A fitted model's guesses (not calculations)

Within ML-r2SCAN+rVV10, amorphous Te89Co11 oxide (remark: a learned potential made the glass) is found to have a mass density of 5.55 g/cc.